Estimates, from a fitted model

For each compound: ML-estimated highest zone-centre phonon frequency [cm⁻¹]; ML-estimated enthalpy of formation from the elements [eV/atom]; ML-estimated atomic volume [Å³]
LaFe<sub>0.8</sub>Sb<sub>0.2</sub>AsO = 453, -1.97, 18.50
Pr3Cu4Sn13 = 186, -0.40, 23.5
Ba<sub>3</sub>O<sub>9</sub>P<sub>2</sub>Zn = 1050, -3.05, 14.31
KS<sub>2</sub> = 516, -0.80, 27.5
Cs<sub>2</sub>H<sub>6</sub>Re = 1825, -0.21, 18.36
GeSmY = 197, -0.84, 26.3
Al<sub>5</sub>La<sub>3</sub>O<sub>12</sub> = 876, -3.62, 12.21
NaCa2As3O10 = 969, -2.18, 13.29
Ca3Ir2O7 = 659, -2.15, 12.19
HfKNSe = 556, -1.56, 20.0
Br<sub>5</sub>PtRb<sub>3</sub> = 213, -1.47, 35.6
C<sub>6</sub>Pd = 1799, 0.25, 9.98
AlH<sub>3</sub>S<sub>2.94</sub>Se<sub>0.06</sub> = 2534, -0.59, 18.10
B<sub>2</sub>BeK<sub>6</sub>P<sub>6</sub>Sn = 1115, -0.47, 26.4
Cl<sub>5</sub>Pb<sub>2</sub>Rb = 218, -1.50, 28.5
Mo<sub>3</sub>O<sub>16</sub>Pr<sub>2</sub>SZn = 1091, -2.36, 14.27